However they are worded, all statements below give machine-learned estimates of the named method's results, not calculations or measurements. Some random noise has been added.

Method: ML-estimated r2SCAN; property: segregation energy; structure: Mn at an interstitial site at the interface that Si(001) forms with amorphous Lu0.8Ti0.2O1.6 (remark: an idealized interface; a learned potential made the glass); value: about 0.27 eV.
Checked the ML-estimated r2SCAN dopant segregation energy (best interface site relative to the semiconductor interior, negative if the interface is preferred) for Pd2Si (Fe2P type) on Ge(111) with Sn occupying one Ge site at the interface (remark: an idealized interface) and got -0.7 eV.
For the ErGa2/SiGe(001) heterointerface hosting Te on a host lattice site (remark: an idealized interface), the ML-estimated r2SCAN energy of segregation (dopant at the optimal interface site minus dopant in the semiconductor) is -2.3 eV.
Turning to an interface between ZrGe and SiGe(001) containing one F atom in an interstitial position (remark: an idealized interface), the ML-estimated r2SCAN solute segregation energy (energy with the dopant at its preferred interface site less that with it in the semiconductor) amounts to -1.0 eV.
With the ML-estimated r2SCAN functional, the best-site segregation energy for an interstitial Ta atom at the buried interface of Ca (fcc)-covered Si(001) (remark: an idealized interface) works out to -1.3 eV.
For ScCo (relaxed from COD 1523971) on Si(110) with a single Sc interstitial at the interface (remark: an idealized interface), the ML-estimated r2SCAN segregation energy (minimum dopant energy over interface sites minus its energy within the semiconductor) is about -2.25 eV.
For a system consisting of the Cl_i defect at the plane of contact between ScSi and SiGe(110) (remark: an idealized interface), the ML-estimated r2SCAN segregation energy (minimum dopant energy over interface sites minus its energy within the semiconductor) is about -4.4 eV.
In this work, the segregation energy (energy change on moving the dopant from inside the semiconductor to its most stable interface site) for Mn at an interstitial site in the interfacial region of V3Sn/Si(111) (remark: an idealized interface) at the ML-estimated r2SCAN level is about -2.3 eV.
ML-estimated r2SCAN segregation energy (minimum dopant energy over interface sites minus its energy within the semiconductor) for the Al_Si substitutional defect at the interface of Si3Ge(001) with an overlayer of amorphous HfO2 (remark: an idealized interface; a learned potential made the glass): about -1.0 eV.
Turning to an interface between Mo3Ge and Si(001) containing Ge occupying one Si site (remark: an idealized interface), the ML-estimated r2SCAN best-site segregation energy (interface minus semiconductor interior) amounts to about 0.15 eV.
When an interstitial Ta atom at the Pt2Si/Si(110) interface (remark: an idealized interface) is treated with ML-estimated r2SCAN, the interface segregation energy (referenced to the dopant inside the semiconductor, negative if the best interface site attracts it) is -1.7 eV.
In ML-estimated r2SCAN, the segregation energy (dopant energy at the best interface site minus that inside the semiconductor) associated with a single Bi atom replacing Si at the Si(001) face beneath a layer of NbGe2 (remark: an idealized interface) is about -1.5 eV.
Going by ML-estimated r2SCAN, the segregation energy (negative when the best interface site is more stable than a site inside the semiconductor) for the vanadium interstitial at the buried interface of amorphous Mg0.8Al0.2O1.1-covered Si(001) (remark: an idealized interface; a learned potential made the glass) should be 0.5 eV.
The value we adopt for the ML-estimated r2SCAN minimum segregation energy (interface minus semiconductor interior, at the most favourable site) of an interface between amorphous Hf0.7Ga0.3O1.85 and SiGe3(001) containing the Li interstitial (remark: an idealized interface; a learned potential made the glass) is -2.3 eV.
